About these data: all values are estimated by a machine-learned model of the named method and are neither calculated nor measured. Some random noise has been added.

Modelling the Mn_i defect at the interface between RhSi (FeSi type) and Si(001) (remark: an idealized interface) with ML-predicted r2SCAN, one finds that the energy of segregation (dopant at the optimal interface site minus dopant in the semiconductor) is about -1.73 eV.
Modelling an interface between MgGa2 and Si(111) containing an extra W atom between lattice sites (remark: an idealized interface) with ML-predicted r2SCAN, one finds that the interface segregation energy (lowest-energy interface site minus semiconductor bulk site) is -1.72 eV.
The predicted solute segregation energy (energy with the dopant at its preferred interface site less that with it in the semiconductor) for a single Ni interstitial sitting between the VGe2 film and the Si(111) surface (remark: an idealized interface), using ML-predicted r2SCAN, is -1.5 eV.
Using ML-predicted r2SCAN, we find that the segregation energy for As on the Ge sublattice at the interface of Gd3Si5 on Ge(001) (remark: an idealized interface) is -2.3 eV.
Note that the ML-predicted r2SCAN segregation energy (negative when the best interface site is more stable than a site inside the semiconductor) for Au at an interstitial site located at the Si(001)/Cr3Ga boundary (remark: an idealized interface) is -2.7 eV.
The value we adopt for the ML-predicted r2SCAN interfacial segregation energy of a substitutional As atom sitting between the TiSi2 (C54) film and the Ge(110) surface (remark: an idealized interface) is -1.4 eV.
For the interface segregation energy of Bi substituting for Ge at the boundary between Ge(111) and a film of NiGe (remark: an idealized interface), ML-predicted r2SCAN yields -1.1 eV.
For S occupying one Si site at the buried interface of amorphous Ga0.9Al0.1O1.5-covered Si(001) (remark: an idealized interface; a learned potential made the glass), the ML-predicted r2SCAN segregation energy per dopant atom is about -1.4 eV.
Note that the ML-predicted r2SCAN dopant segregation energy for the Mo_i defect located at the SiGe(001)/V3Si boundary (remark: an idealized interface) is -2.65 eV.
Question: For the vanadium interstitial at the plane of contact between amorphous Al2Hf2O7 and Si(001) (remark: an idealized interface; a learned potential made the glass), what is the energy of segregation (dopant at the optimal interface site minus dopant in the semiconductor) in ML-predicted r2SCAN? Answer: about -0.6 eV.
The entry for ZrPt3 (relaxed from COD 1522858) on Si(111) with substitutional B at the interface (remark: an idealized interface) records the ML-predicted r2SCAN segregation energy (minimum dopant energy over interface sites minus its energy within the semiconductor) as -0.09 eV.
The ML-predicted r2SCAN interfacial segregation energy for a single Ru interstitial at the plane of contact between NiGe and SiGe(110) (remark: an idealized interface) is -1.91 eV.
Evaluating the minimum segregation energy (interface minus semiconductor interior, at the most favourable site) for RuO2 (rutile type) on Ge(001) with Ga substituting for Ge at the interface (remark: an idealized interface) with ML-predicted r2SCAN gives -1.3 eV.
